Machine-learning estimates, not calculations

- molybdenite (molybdenum disulphide) [P63/mmc, No. 194], (Ga_Mo–Hf_Mo) defect complex: estimated HSE06 binding energy (positive if they attract) (Ga_Mo(0) + Hf_Mo(0) → Ga_Mo–Hf_Mo(0)) 0.42 eV
- ferroelectric orthorhombic hafnia, (C_O–W_Hf) defect complex: estimated HSE06 (remark: shallow levels aren't counted) transition level above valence band (+8/+6) 1.6 eV
- HfZrO4 [Pc], W on Hf's site next to interstitial K, an ordered alloy: ML-predicted HSE06 binding energy (positive if they attract) (W_Hf(-4) + K_i(-1) → W_Hf–K_i(-5)) 1.26 eV
- zinc(II) oxide, (H_i–Ni_i) defect complex: ML-estimated HSE06 (remark: shallow levels aren't counted) transition level above valence band (+3/+2) 0.4 eV
- 2H-tungsten diselenide [P63/mmc, No. 194], (Cu_W–C_i) defect complex: ML-predicted HSE06 (remark: shallow levels aren't counted) transition level above valence band (+1/0) 0.27 eV
- 4H-silicon carbide [P63mc, No. 186], (Ag_Si–O_i) defect complex: surrogate HSE06 (remark: shallow levels aren't counted) transition level above valence band (0/-1) 0.99 eV
- wurtzite beryllia, (Ca_Be–C_i) defect complex: ML-predicted HSE06 binding energy (positive if they attract) (between neutral defects) 0.85 eV
- tetragonal zirconium dioxide [P42/nmc, No. 137], migration of the S interstitial, q=+2: ML-HSE06 migration barrier 1.41 eV